Learned estimates of DFT results for real and hypothetical materials

CP (C2/m), P vacancy by ML-r2SCAN+rVV10 with HSE06 band edges (remark: further charges may be stable) -> transition level above valence band (0/-1) 1.0 eV
ZnZrNb2O8 (P2), Nb vacancy by ML-DD-RSH-CAM (remark: further charges may be stable) -> transition level above valence band (0/-1) 2.6 eV
monoclinic Y$_{2}$W$_{4}$O$_{15}$ (P2$_{1}$/c), C$_{\mathrm{O}}$ by ML-r2SCAN with HSE06 band edges (remark: further charges may be stable) -> transition level above valence band (0/-1) 3.8 eV
BaSi2O5 (Pnma), N on O's site by ML-r2SCAN with HSE06 band edges (remark: further charges may be stable) -> transition level above valence band (0/-1) 2.6 eV
cubic ordered GaAs$_{0.25}$P$_{0.75}$ (P-43m), C$_{\mathrm{P}}$ by ML-HSE06 (remark: further charges may be stable) -> transition level above valence band (0/-1) 0.0 eV
SrGa2As2 (P2/m), C on As's site by ML-r2SCAN with HSE06 band edges (remark: further charges may be stable) -> transition level above valence band (0/-1) 0.0 eV
BeSnAsP (I212121), Ni on Sn's site by ML-r2SCAN with HSE06 band edges (remark: further charges may be stable) -> transition level above valence band (0/-1) 0.4 eV
triclinic C$_{9}$H$_{12}$Br$_{2}$CuN$_{4}$O$_{3}$ (P-1), V$_{\mathrm{Br}}$ by ML-r2SCAN+rVV10 with HSE06 band edges (remark: further charges may be stable) -> transition level above valence band (0/-1) 2.8 eV
trigonal K$_{2}$OsF$_{6}$ (P-3m1), F$_{\mathrm{i}}$ by ML-r2SCAN with HSE06 band edges (remark: further charges may be stable) -> transition level above valence band (0/-1) 1.4 eV
cubic yttrium sesquioxide (Y$_{2}$O$_{3}$) (Ia-3), Zr$_{\mathrm{Y}}$ by ML-r2SCAN with HSE06 band edges (remark: further charges may be stable) -> transition level above valence band (0/-1) 5.3 eV
tetragonal Ca$_{2}$OSe (I-42d), Si$_{\mathrm{O}}$ by ML-r2SCAN with HSE06 band edges (remark: further charges may be stable) -> transition level above valence band (0/-1) 2.6 eV
Mg2BrCl3 (R-3m), S on Cl's site by ML-HSE06 (remark: further charges may be stable) -> transition level above valence band (0/-1) 2.5 eV
tetragonal thorium nitride iodide (ThNI) (P4/nmm), V$_{\mathrm{I}}$ by ML-r2SCAN+rVV10 with HSE06 band edges (remark: further charges may be stable) -> transition level above valence band (0/-1) 3.6 eV
monoclinic monocalcium silicate (CaSiO$_{3}$) (C2/c), N$_{\mathrm{O}}$ by ML-HSE06 (remark: further charges may be stable) -> transition level above valence band (0/-1) 2.2 eV
GeO2 (Pbcn), N on O's site by ML-r2SCAN with HSE06 band edges (remark: further charges may be stable) -> transition level above valence band (0/-1) 2.9 eV
monoclinic TiSb$_{2}$O$_{7}$ (C2/c), W$_{\mathrm{Ti}}$ by ML-r2SCAN with HSE06 band edges (remark: further charges may be stable) -> transition level above valence band (0/-1) 3.5 eV
trigonal Hf$_{2}$(CN$_{2}$)N$_{2}$ (P-3m1), Al$_{\mathrm{Hf}}$ by ML-DD-RSH-CAM (remark: further charges may be stable) -> transition level above valence band (0/-1) 0.6 eV
monoclinic Sr$_{3}$Al$_{2}$As$_{4}$ (C2/c), Si$_{\mathrm{Al}}$ by ML-HSE06 (remark: further charges may be stable) -> transition level above valence band (0/-1) 1.5 eV
hexagonal Ca$_{3}$(BO$_{3}$)P (P6$_{3}$/mmc), N$_{\mathrm{O}}$ by ML-DD-RSH-CAM (remark: further charges may be stable) -> transition level above valence band (0/-1) 1.1 eV
trigonal ordered Ge$_{0.75}$Si$_{0.25}$O$_{2}$ (P3$_{2}$21), Mn$_{\mathrm{Ge}}$ by ML-r2SCAN with HSE06 band edges (remark: further charges may be stable) -> transition level above valence band (0/-1) 3.8 eV
cubic ordered ZnTe$_{0.125}$S$_{0.875}$ (F-43m), Cr$_{\mathrm{Zn}}$ by ML-r2SCAN with HSE06 band edges (remark: further charges may be stable) -> transition level above valence band (0/-1) 2.2 eV
monoclinic CrAs$_{3}$Se$_{6}$ (P2$_{1}$/m), Sn$_{\mathrm{Cr}}$ by ML-r2SCAN+rVV10 with HSE06 band edges (remark: further charges may be stable) -> transition level above valence band (0/-1) 0.3 eV
OsTe2 (Pnnm), N on Te's site by ML-HSE06 (remark: further charges may be stable) -> transition level above valence band (0/-1) 0.7 eV
orthorhombic CaMgGe (Pnma), H$_{\mathrm{i}}$ by ML-HSE06 (remark: further charges may be stable) -> transition level above valence band (0/-1) 0.0 eV
La2P4O13 (C2221), La on O's site by ML-HSE06 (remark: further charges may be stable) -> transition level above valence band (0/-1) 5.4 eV
triclinic C$_{8}$H$_{21}$NO$_{4}$S (P-1), O$_{\mathrm{i}}$ by ML-HSE06 (remark: further charges may be stable) -> transition level above valence band (0/-1) 4.0 eV
rhombohedral MgZnSeS (R3m), Li$_{\mathrm{Mg}}$ by ML-r2SCAN with HSE06 band edges (remark: further charges may be stable) -> transition level above valence band (0/-1) 0.5 eV
orthorhombic Mg$_{2}$NbN$_{3}$ (Cmc2$_{1}$), V$_{\mathrm{Nb}}$ by ML-r2SCAN with HSE06 band edges (remark: further charges may be stable) -> transition level above valence band (0/-1) 2.8 eV
tetragonal ordered BeTe$_{0.5}$Se$_{0.5}$ (I-42d), N$_{\mathrm{Te}}$ by ML-r2SCAN with HSE06 band edges (remark: further charges may be stable) -> transition level above valence band (0/-1) 0.1 eV
C₁₃H₉CdNO₄ (C2/c, monoclinic), Oᵢ defect by ML-r2SCAN with HSE06 band edges (remark: further charges may be stable) -> transition level above valence band (0/-1) 2.8 eV
HoTaO4 (C2/c), Mo on Ta's site by ML-r2SCAN with HSE06 band edges (remark: further charges may be stable; 4f levels left out) -> transition level above valence band (0/-1) 4.1 eV
monoclinic NaPbB$_{5}$O$_{9}$ (P2$_{1}$/c), P$_{\mathrm{O}}$ by ML-r2SCAN with HSE06 band edges (remark: further charges may be stable) -> transition level above valence band (0/-1) 2.7 eV